Predictions of a model fitted to DFT for known or invented materials (not first-principles results)

* Na4ScSbO6 (I2_12_12_1, orthorhombic): ML-r2SCAN B0 92 GPa
* Zn2ZrGeN4 (P-3m1, trigonal): ML-r2SCAN B0 191 GPa
* Mg4RhS5 (P21): ML-r2SCAN B0 65 GPa
* Sr16Cu7TiO28 (P1, triclinic): ML-r²SCAN+U B0 108 GPa
* Ca2Ni16Ag (R3m, rhombohedral): ML-r2SCAN B0 150 GPa
* Mg4Mn3Pd9 (Cmcm, orthorhombic): ML-r2SCAN B0 124 GPa
* Hf2MgSc2Si8 (I4/mmm, tetragonal): ML-r2SCAN B0 107 GPa
* Gd6TaSb2 (P-62m, hexagonal): ML-r2SCAN B0 61 GPa
* PaPt2Sn (Pnma): ML-r2SCAN B0 145 GPa
* AgBTe2 (P6_3/m, hexagonal): ML-PBEsol B0 19.9 GPa
* Cs2SmF5 (Pnma, orthorhombic): ML-PBEsol B0 33.0 GPa
* Na3LuI6 (P2_1/c, monoclinic): ML-r²SCAN+rVV10 B0 17.0 GPa
* La4PdSi (F-43m): ML-LDA B0 59 GPa
* Ba2AgInTe5 (Cmc2_1, orthorhombic): ML-r²SCAN+rVV10 B0 30.8 GPa
* CuY5Bi3Ge9 (P-3, trigonal): ML-r2SCAN B0 69 GPa
* BaNiAs2O7 (P2_1/c, monoclinic): ML-r²SCAN+U B0 61 GPa